Task: estimate the ML-DFT (r2SCAN) result for the Nb-Mo-Co compound NbMoCo in Cmcm.
Answer: energy change from FM to the most stable non-FM ordering -7 meV per magnetic atom